{"formula": "FeKAs", "sg": "P4/nmm, #129", "xc": "ML-r²SCAN+rVV10", "shear modulus μ [GPa]": 17.4}